Surrogate-model predictions

| Compound | Space group | System | Functional | Result |
|---|---|---|---|---|
| Si | - | Sn$_{\mathrm{Si}}$–Pd$_{\mathrm{Si}}$ pair | ML-estimated HSE06 | pair binding energy (positive = bound) for Pd$_{\mathrm{Si}}^{2+}$ + Sn$_{\mathrm{Si}}^{0}$ → (Pd$_{\mathrm{Si}}$-Sn$_{\mathrm{Si}}$)$^{2+}$ 0.24 eV |
| ZnO | - | F$_{\mathrm{i}}$–In$_{\mathrm{Zn}}$ pair | estimated HSE06 | pair binding energy (positive = bound) for In$_{\mathrm{Zn}}^{+}$ + F$_{\mathrm{i}}^{0}$ → (In$_{\mathrm{Zn}}$-F$_{\mathrm{i}}$)$^{+}$ 0.14 eV |
| HfO2 | Pca21 | Al on Hf's site next to B on Hf's site | ML-estimated HSE06 | pair binding energy (positive = bound) for neutral pair from neutral constituents 1.25 eV |
| α-Al$_2$O$_3$ | - | Mn$_{\mathrm{i}}$–In$_{\mathrm{Al}}$ pair | ML-estimated HSE06 | pair binding energy (positive = bound) for neutral pair from neutral constituents 0.37 eV |
| rutile GeO2 | P42/mnm | Te on O's site next to Te on O's site | surrogate HSE06 | pair binding energy (positive = bound) for Te$_{\mathrm{O}}^{2+}$ + Te$_{\mathrm{O}}^{2+}$ → (Te$_{\mathrm{O}}$-Te$_{\mathrm{O}}$)$^{4+}$ 0.48 eV |
| InGaZnO$_4$ | P2/m | In$_{\mathrm{O}}$–Fe$_{\mathrm{Ga}}$ pair, ordered alloy phase | estimated HSE06 | pair binding energy (positive = bound) for Fermi level at the conduction band minimum 0.67 eV |
| HfZrO4 | Pc | Mn on Hf's site next to Mn on Hf's site, an ordered alloy | ML-predicted HSE06 | pair binding energy (positive = bound) for Fermi level in the middle of the gap 0.21 eV |
| zinc-blende SiGe | F$\bar{4}$3m | S$_{\mathrm{Ge}}$–B$_{\mathrm{Si}}$ pair, ordered alloy phase | ML-predicted HSE06 | pair binding energy (positive = bound) for Fermi level in the middle of the gap 0.82 eV |
| zinc-blende GaAs | F-43m | Fe on Ga's site next to interstitial Li | ML-predicted HSE06 | pair binding energy (positive = bound) for Fe$_{\mathrm{Ga}}^{-}$ + Li$_{\mathrm{i}}^{+}$ → (Fe$_{\mathrm{Ga}}$-Li$_{\mathrm{i}}$)$^{0}$ 0.48 eV |
| 4H-SiC | - | S$_{\mathrm{C}}$–Co$_{\mathrm{C}}$ pair | ML-predicted HSE06 | pair binding energy (positive = bound) for Co$_{\mathrm{C}}^{-}$ + S$_{\mathrm{C}}^{2+}$ → (Co$_{\mathrm{C}}$-S$_{\mathrm{C}}$)$^{+}$ 1.05 eV |
| low quartz (SiO$_2$) | - | H$_{\mathrm{i}}$–Ca$_{\mathrm{Si}}$ pair | ML-HSE06 | pair binding energy (positive = bound) for Ca$_{\mathrm{Si}}^{0}$ + H$_{\mathrm{i}}^{+}$ → (Ca$_{\mathrm{Si}}$-H$_{\mathrm{i}}$)$^{+}$ 2.03 eV |
| rhombohedral perovskite LaAlO$_3$ | - | Si$_{\mathrm{La}}$–N$_{\mathrm{O}}$ pair | ML-HSE06 | pair binding energy (positive = bound) for N$_{\mathrm{O}}^{4+}$ + Si$_{\mathrm{La}}^{+}$ → (N$_{\mathrm{O}}$-Si$_{\mathrm{La}}$)$^{5+}$ 1.35 eV |